{"compound": "MgZn7Se8", "space_group": "F-43m", "system": "Se on Mg's site", "method": "ML-DD-RSH-CAM", "remark": "further charges may be stable", "acceptor ionization energy (0/-1) [eV]": 2.42}
{"compound": "monoclinic GaZnAgTe3", "space_group": "Cm, monoclinic", "system": "N_Te", "method": "ML-HSE06", "remark": "further charges may be stable", "acceptor ionization energy (0/-1) [eV]": 0.04}
{"compound": "rhombohedral Ba2MgB2O6", "space_group": "R-3m, rhombohedral", "system": "Li_B", "method": "ML-r²SCAN with HSE06 band edges", "remark": "further charges may be stable", "acceptor ionization energy (0/-1) [eV]": 1.47}
{"compound": "monoclinic silicon disulfide (SiS2)", "space_group": "P21/c, monoclinic", "system": "Ni_Si", "method": "ML-r²SCAN+rVV10 with HSE06 band edges", "remark": "further charges may be stable", "acceptor ionization energy (0/-1) [eV]": 1.54}
{"compound": "monoclinic IrSnGaS2", "space_group": "Cm, monoclinic", "system": "V_Ga", "method": "ML-r²SCAN+rVV10 with HSE06 band edges", "remark": "further charges may be stable", "acceptor ionization energy (0/-1) [eV]": 0.38}
{"compound": "trigonal ordered Ga0.5Al0.5N", "space_group": "P3m1, trigonal", "system": "N_Al", "method": "ML-r²SCAN with HSE06 band edges", "remark": "further charges may be stable", "acceptor ionization energy (0/-1) [eV]": 2.44}
{"compound": "triclinic KCa2Si3O9H", "space_group": "P-1, triclinic", "system": "V_H", "method": "ML-DD-RSH-CAM", "remark": "further charges may be stable", "acceptor ionization energy (0/-1) [eV]": 3.34}
{"compound": "orthorhombic copper cadmium germanium sulfide (Cu2CdGeS4)", "space_group": "Pmn21, orthorhombic", "system": "Cu_Cd", "method": "ML-r²SCAN with HSE06 band edges", "remark": "further charges may be stable", "acceptor ionization energy (0/-1) [eV]": 0.09}
{"compound": "orthorhombic TiGeN2", "space_group": "Pna21, orthorhombic", "system": "N_i", "method": "ML-r²SCAN with HSE06 band edges", "remark": "further charges may be stable", "acceptor ionization energy (0/-1) [eV]": 0.68}
{"compound": "cubic copper tantalum telluride (Cu3TaTe4)", "space_group": "P-43m, cubic", "system": "Fe_Ta", "method": "ML-DD-RSH-CAM", "remark": "further charges may be stable", "acceptor ionization energy (0/-1) [eV]": 0.53}
{"compound": "CaZnSiS3", "space_group": "I-4", "system": "Zn vacancy", "method": "ML-r²SCAN with HSE06 band edges", "remark": "further charges may be stable", "acceptor ionization energy (0/-1) [eV]": 0.63}
{"compound": "monoclinic Be2Si2As3P", "space_group": "C2, monoclinic", "system": "O_P", "method": "ML-r²SCAN with HSE06 band edges", "remark": "further charges may be stable", "acceptor ionization energy (0/-1) [eV]": 1.12}
{"compound": "hexagonal BaZnBO3F", "space_group": "P-6, hexagonal", "system": "Li_Zn", "method": "ML-r²SCAN with HSE06 band edges", "remark": "further charges may be stable", "acceptor ionization energy (0/-1) [eV]": 1.60}
{"compound": "tetragonal PaPb2Li3S6", "space_group": "P-421m, tetragonal", "system": "Pb_Pa", "method": "ML-HSE06", "remark": "further charges may be stable", "acceptor ionization energy (0/-1) [eV]": 0.24}
{"compound": "orthorhombic Ag2RbCl3", "space_group": "Immm, orthorhombic", "system": "Cl_Rb", "method": "ML-r²SCAN+rVV10 with HSE06 band edges", "remark": "further charges may be stable", "acceptor ionization energy (0/-1) [eV]": 1.00}
{"compound": "orthorhombic Al2MgAs2Se", "space_group": "Imm2, orthorhombic", "system": "Mg_Al", "method": "ML-r²SCAN with HSE06 band edges", "remark": "further charges may be stable", "acceptor ionization energy (0/-1) [eV]": 0.36}
{"compound": "orthorhombic HfCdTeO6", "space_group": "P21212, orthorhombic", "system": "N_O", "method": "ML-DD-RSH-CAM", "remark": "further charges may be stable", "acceptor ionization energy (0/-1) [eV]": 3.65}
{"compound": "cubic magnesium selenide (MgSe)", "space_group": "Fd-3, cubic", "system": "N_Se", "method": "ML-HSE06", "remark": "further charges may be stable", "acceptor ionization energy (0/-1) [eV]": 0.54}
{"compound": "monoclinic MoTmO4F", "space_group": "C2/m, monoclinic", "system": "C_O", "method": "ML-r²SCAN with HSE06 band edges", "remark": "further charges may be stable; 4f levels left out", "acceptor ionization energy (0/-1) [eV]": 3.84}
{"compound": "Mg3ZnSe4", "space_group": "P-43m", "system": "Li on Zn's site", "method": "ML-r²SCAN+rVV10 with HSE06 band edges", "remark": "further charges may be stable", "acceptor ionization energy (0/-1) [eV]": 0.88}
{"compound": "orthorhombic Cu3Mg6BC2S12", "space_group": "Cmc21, orthorhombic", "system": "N_S", "method": "ML-r²SCAN with HSE06 band edges", "remark": "further charges may be stable", "acceptor ionization energy (0/-1) [eV]": 0.72}
{"compound": "triclinic Al4Ba3O9", "space_group": "P-1, triclinic", "system": "Sc_Ba", "method": "ML-r²SCAN with HSE06 band edges", "remark": "further charges may be stable", "acceptor ionization energy (0/-1) [eV]": 5.42}
{"compound": "monoclinic W2OS3", "space_group": "Pm, monoclinic", "system": "V_S", "method": "ML-r²SCAN+rVV10 with HSE06 band edges", "remark": "further charges may be stable", "acceptor ionization energy (0/-1) [eV]": 1.16}
{"compound": "tetragonal VGdSe4", "space_group": "I41/amd, tetragonal", "system": "vanadium on the Gd site", "method": "ML-r²SCAN with HSE06 band edges", "remark": "further charges may be stable", "acceptor ionization energy (0/-1) [eV]": 0.99}